an ML model of the study of a defect (r2SCAN+rVV10, against HSE06's band edges) gives nitrogen in an interstitial position in orthorhombic Hg2CdTe2S (#36) (remark: further charges may be stable) a defect formation energy at mid-gap under the most favorable growth conditions of 4.0 eV.